Estimates from a network trained on simulations for possibly hypothetical materials.

crystal  symmetry  theory  imaginary part of the dielectric constant due to interband transitions at 3 eV
Pt2InTa  I-42d  ML-r²SCAN  19.5
V$_{2}$GaPb$_{3}$  Amm2, orthorhombic  ML-r²SCAN  22.9
Sc$_{4}$P$_{3}$S  P-6, hexagonal  ML-r2SCAN+rVV10  10.5
TiCo$_{2}$Si$_{3}$  C2/m, monoclinic  ML-r²SCAN  15.4